Learned estimates of DFT results for possibly hypothetical materials (not simulated directly).

With ML-HSE06 + spin-orbit coupling, we obtain for In0.1875Al0.6875Ga0.125As/AlAs on GaAs(001) a predicted first layer's gap of 1.83 eV.